Output of a DFT surrogate for materials that may not exist (not first-principles results)

| Compound | Space group | Case | Functional | Remark | Result |
|---|---|---|---|---|---|
| amorphous Ge35Zn23W21Ga21 oxide | - | - | ML-r2SCAN | a learned potential made the glass | static k value 9.2 |
| Lu2Ti4O11 | C2/c | Ta on Lu's site | ML-DD-RSH-CAM | further charges may be stable | ε(1+/0) − E<sub>v</sub> 5.08 eV |
| R-3m CdCN<sub>2</sub> (01-12)/P4/n SrBr<sub>2</sub> (001) heterointerface | - | - | ML-r2SCAN+rVV10 with HSE06 band edges | - | valence-band offset (CdCN<sub>2</sub> minus SrBr<sub>2</sub>) 1.09 eV |
| GeHf<sub>2</sub>O<sub>6</sub> | C2/c | (11-1) surface plane | ML-r2SCAN | - | ionization potential (IP) 7.58 eV |
| YCu<sub>4</sub>In | F-43m | - | ML-r2SCAN | - | bulk resistivity at room temperature 29.4 μΩ cm |
| Ca<sub>6</sub>ScAg<sub>2</sub>RuO<sub>9</sub> | I4mm | (116) surface plane | ML-r2SCAN | - | surface energy per unit area 1.00 J/m2 |
| Ni<sub>3</sub>Ge/InGaAs<sub>2</sub> (001) interface | - | - | ML-r2SCAN | - | γ<sub>int</sub> 1.04 J/m2 |
| Si/Si<sub>1−x</sub>Ge<sub>x</sub> (x = 0.03125) heterojunction (substrate: Ge(001)) | - | - | ML-HSE06 + spin-orbit coupling | this method failed a lab check | valence-band offset (Si minus Si<sub>0.96875</sub>Ge<sub>0.03125</sub>) -0.02 eV |
| Y<sub>6</sub>Bi<sub>17</sub>PdO<sub>36</sub> | P1 | neutral O vacancy, O-rich chemical potentials | ML-HSE06 | - | energy of formation 1.49 eV |
| NpO<sub>2</sub>Cl<sub>2</sub> | C2/m | - | ML-r2SCAN+rVV10 | - | CBM effective mass 10.5 m0 |
| La<sub>2</sub>MgAuN | P-43m | - | ML-r2SCAN | - | unscreened plasma frequency 3.40 eV |
| ScLaO<sub>3</sub> | R3c | - | ML-r2SCAN | without LO-TO splitting | maximum zone-center phonon frequency (no LO-TO splitting) 674 cm-1 |